Predictions of a model fitted to DFT (not first-principles results):

formula; symmetry; system; functional; remark; result
La3PbB; Pm-3m; -; ML-r2SCAN, quasi-harmonic to first order; -; αV/3 at room temperature (r2SCAN) 9.6 ppm/°C
tetragonal SrSc₂CdS₅; I4/mcm; -; ML-DFT (r2SCAN); -; K0 67 GPa
triclinic Sm₃ScGa₂W₃O₁₈; P1̄; -; ML-DFT (r2SCAN); -; conduction-band effective mass 4.0 m_e
ZnAl2Te3Se; P1; -; ML-r2SCAN and r2SCAN+rVV10; -; static dielectric constant 9.4
orthorhombic Zn₂Ni₄Te₄WAu; Amm2; -; ML-hybrid DFT (HSE06); -; predicted band gap 0.00 eV
orthorhombic Na₃OF; Pnma; -; ML-hybrid DFT (HSE06); -; predicted band gap 3.42 eV
hexagonal Hf₄GaAsN₂; P6̄m2; -; ML-DFT (r2SCAN); -; K0 178 GPa
Na3Y4CuSe2S6; Cm; -; ML-DFT (r2SCAN); -; heat of formation -1.94 eV per atom
V2CuGeW2O11; P-1; -; ML-r2SCAN+U; -; effective mass of a hole (m*h) 6.7 m_e
Ge4GdSb3O13; P-6m2; -; ML-DFT (r2SCAN); -; effective mass of a hole (m*h) 2.25 m_e
Pt₃Sn deposited on α-Ga₂O₃(0001); -; -; ML-r2SCAN with HSE06 band edges; this method failed a lab check; n-type Schottky barrier height 1.47 eV
orthorhombic CsHoCdTe₃; Cmcm; Cd-on-Cs antisite defect; ML-hybrid DFT (HSE06); "further charges may be stable; 4f levels left out"; (1+/0) defect level above the top of the valence band 0.81 eV
triclinic BaGeB₂Se₆; P1; -; ML-DFT (r2SCAN); -; conduction-band effective mass 1.05 m_e
hexagonal Ga₂S₃; P6₁; substitutional Mg impurity at the Ga site, in the growth that favours it most; ML-r2SCAN with HSE06 band edges; further charges may be stable; ΔHf (EF = E_VBM + Eg/2) 0.46 eV
rhombohedral GdSbI₆; R3; at 300 K; ML-r2SCAN+rVV10; -; isotopically pure κph 0.48 W/m-K
a-Dy₀.₈La₀.₂O₁.₅/GaN interface; -; -; ML-r2SCAN with hybrid band edges; "a learned potential made the glass; this method failed a lab check; 4f levels left out"; barrier height for electrons going from GaN to Dy₀.₈La₀.₂O₁.₅ 1.39 eV
hexagonal CaO; P6₃mc; (213̄0) face, from the bulk band edges; ML-r2SCAN+rVV10; -; ionization potential 4.15 eV
monoclinic V₂Mg₂Ge₃; C2/m; (102̄) face; ML-DFT (r2SCAN); -; work function Φ 4.05 eV
glassy Zr₀.₄₃B₀.₃₄Si₀.₂₃ (2.104 g/cc); -; -; ML-DFT (r2SCAN); a learned potential made the glass; dielectric constant κ (static) 17.6
hexagonal Y₃ZnCd₃Sn₂; P6̄2m; -; ML-DFT (r2SCAN); -; K0 69 GPa
trigonal Hf₆Ta₃Zn₄Co₆; P3̄m1; -; ML-DFT (PBEsol); -; K0 165 GPa
In₀.₁₈₇₅Al₀.₀₆₂₅Ga₀.₇₅As–Hg₀.₂₅Cd₀.₅₆₂₅Mg₀.₁₈₇₅Se heterointerface, strained to Zn₀.₅₆₂₅Cd₀.₄₃₇₅Se (001); -; -; ML-HSE06+SOC; this method failed a lab check; barrier height for holes going from In₀.₁₈₇₅Al₀.₀₆₂₅Ga₀.₇₅As to Hg₀.₂₅Cd₀.₅₆₂₅Mg₀.₁₈₇₅Se 0.68 eV
orthorhombic GaCa₂MoF₈; Cmmm; -; ML-r2SCAN+U; -; conduction-band effective mass 0.90 m_e
glassy B₀.₅Hf₀.₃Na₀.₂O₁.₄₅; -; -; ML-r2SCAN with HSE06's shift; "a learned potential made the glass; this method failed a lab check"; predicted Tauc optical gap 6.22 eV